MnV6Si3Pd (Cmmm), Si–Pd exchange defect, charge: 0
functional: ML-r2SCAN
swap energy ΔE_swap for two nearby atoms: 0.36 eV

Sc2Si2O7 (P41212)
functional: ML-r2SCAN and r2SCAN+rVV10
static relative permittivity: 11.6